Estimated by a model fitted to DFT

- bcc W, Li_W-V_W pair: ML-predicted r2SCAN migration barrier 1.69 eV
- β-Si3N4, Ca_Si-Hf_Si complex: estimated HSE06 binding energy (positive if they attract) (Ca_Si(0) + Hf_Si(0) → Ca_Si–Hf_Si(0)) 0.58 eV
- tetragonal tin monoxide (P4/nmm, #129), vanadium interstitial migration, +2 charge state: ML-estimated DFT-r2SCAN migration barrier 0.9 eV
- zinc-blende CdTe, Y replacing a Cd atom beside Na on the Cd site: ML-HSE06 binding energy (positive if they attract) (between neutral defects) 1.81 eV
- wurtzite ZnO, first-neighbour pair formed by the Nb_Zn substitutional defect and one Sn atom in place of a host Zn atom: surrogate HSE06 (remark: shallow levels aren't counted) thermodynamic +5/+4 level above the valence band 0.93 eV
- HfO2 (hafnium(IV) oxide) (Pca2_1), pair made of vanadium in an interstitial position and a silicon substitutional on hafnium: ML-HSE06 pair binding energy for (Si_Hf-vanadium_i)^0 formed from Si_Hf^0 + vanadium_i^0 (energy cost of separating the pair) 1.26 eV
- 4H-SiC, Cu atom at an interstitial site beside O in place of one C atom: ML-HSE06 association energy for O_C(0) + Cu_i(-1) → O_C–Cu_i(-1) 1.31 eV
- AlAs (F-43m), Ta migration by the interstitial mechanism, zinc-blende, charge 0: estimated r2SCAN long-range migration barrier 1.92 eV
- cubic Y2O3 (Ia-3), Ge at a site normally held by Y next to substitutional Zn on the Y site: ML-estimated HSE06 (remark: shallow levels aren't counted) 0/-2 level relative to the VBM 3.91 eV
- wurtzite AlN (P63mc), interstitial Cr beside substitutional O on the N sublattice: ML-HSE06 energy released by the reaction O_N(+1) + Cr_i(+1) → O_N–Cr_i(+2) -0.59 eV
- ZB InP, Be on In's site next to Cl on P's site: ML-estimated HSE06 pair binding energy for a Fermi level at the valence band's top 0.95 eV
- MgO (Fm-3m), substitutional C on the O sublattice next to Ti on the Mg site: surrogate HSE06 binding energy for all-neutral constituents 3.97 eV
- C (Fd-3m), H interstitial paired with interstitial K: surrogate HSE06 binding energy (positive if they attract) (H_i(-1) + K_i(+1) → H_i–K_i(0)) 2.03 eV
- cubic BAs (F-43m), Y on B's site next to interstitial H: ML-HSE06 (remark: shallow levels aren't counted) thermodynamic charge transition level (+1/-1) from the valence band 0.98 eV
- hafnon, HfSiO4, Ni replacing a Si atom next to Zr on the Hf site: surrogate HSE06 pair binding energy (Ni_Si(0) + Zr_Hf(0) → Ni_Si–Zr_Hf(0)) 0.14 eV
- monoclinic Ga2O3, complex of the Fe-on-Ga substitution and one Ba atom in place of a host Ga atom at nearest-neighbour separation: ML-predicted HSE06 energy lowering upon pairing, Ba_Ga(+1) + Fe_Ga(0) → Ba_Ga–Fe_Ga(+1) 0.43 eV
- alpha-quartz SiO2 (P3221), single Si vacancy as a nearest neighbour of interstitial Cu: surrogate HSE06 (remark: shallow levels aren't counted) ε(-1/-2) − E_V 5.02 eV
- theta-Al$_2$O$_3$ (C2/m), pair made of a vanadium interstitial defect and a Cl interstitial defect: ML-predicted HSE06 binding energy (positive if they attract) (Cl_i(0) + vanadium_i(+1) → Cl_i–vanadium_i(+1)) 1.3 eV
- garnet Y3Al5O12, interstitial In atoms in charge state +3: ML-estimated HSE06 activation energy for migration 1.07 eV
- monoclinic ZrO2, 1NN complex of Zr occupying one O site with Hf on the Zr sublattice: estimated HSE06 (remark: shallow levels aren't counted) position of the +1/0 level above the VBM 3.8 eV
- BN (F-43m), nearest-neighbour pair of the Fe interstitial and a single O atom replacing N: estimated HSE06 binding energy (attraction positive) for O_N(0) + Fe_i(0) → O_N–Fe_i(0) 1.79 eV
- 2H-WSe2, Ti at a site normally held by W and substitutional F on the Se site on neighbouring sites: estimated HSE06 binding energy (Fermi level at the conduction band's bottom) 0.99 eV
- bixbyite In2O3, Ca on In's site next to interstitial Cr: ML-predicted HSE06 binding energy (positive if they attract) (Ca_In(-1) + Cr_i(+3) → Ca_In–Cr_i(+2)) 1.68 eV
- rutile SnO2, gallium atom occupying a tin site paired with selenium on the oxygen site: estimated HSE06 complex binding energy for total charge +1 1.7 eV
- diamond cubic Si, substitutional Ag on the Si site directly beside Zn substituting for Si: estimated HSE06 pair binding energy at total charge +1 1.73 eV
- InGaZnO4 (P2/m), Al_Zn-Ge_Zn complex, an ordered alloy: estimated HSE06 binding energy with the Fermi level at the valence band's top -0.68 eV
- 2H-MoS2, Cl on S's site next to F on S's site: ML-HSE06 (remark: shallow levels aren't counted) 0/-1 level, VBM-referenced 1.39 eV
- anatase TiO2, nearest-neighbour pair of C at a site normally held by Ti and B on the Ti sublattice: estimated HSE06 (remark: shallow levels aren't counted) charge transition level (0/-1) below the conduction band minimum 2.59 eV
- wurtzite GaN, single Mg atom replacing Ga and an interstitial H atom side by side: ML-HSE06 binding energy evaluated at the conduction band's bottom 0.38 eV
- rhombohedral LaAlO3 (R-3c), complex of Sb at a site normally held by Al and a single Zr atom replacing La at nearest-neighbour separation: ML-estimated HSE06 (remark: shallow levels aren't counted) energy of the +1/0 transition above the valence band top 4.68 eV
- 2H-WS2, complex of a single O interstitial and the Ni interstitial at nearest-neighbour separation: ML-predicted HSE06 binding energy with the Fermi level at the conduction band's bottom 0.39 eV
- zinc-blende ZnS, +1 state of N substituting S and migrating via a S vacancy: ML-predicted r2SCAN diffusion barrier 2.04 eV